# ML estimates for known or invented materials (not simulated directly)

Calculations on Li2MnCr2S6 (C2/m) with ML-DFT-r2SCAN yield a mean electron mass of 2.28 electron masses. Calculations on rubidium carbonate (P2$_1$/c, No. 14) with ML-DFT-r2SCAN yield a mean electron mass of 0.57 electron masses. Calculations on Sr$_2$NaIO$_6$ (C2/m, No. 12) with ML-DFT-r2SCAN yield a mean electron mass of 0.57 electron masses. Calculations on LuCuPuTe$_2$S (Cmcm, No. 63) with ML-DFT-r2SCAN yield a mean electron mass of 2.57 electron masses.